Rough figures, taken from calculations and perturbed at random

Q: What does approximate HSE06 give for Lu at a site normally held by Hf and Zr at a site normally held by Hf side by side in monoclinic HfO2?
A: The binding energy (positive if they attract) (Lu_Hf(0) + Zr_Hf(0) → Lu_Hf–Zr_Hf(0)) is -0.2 eV.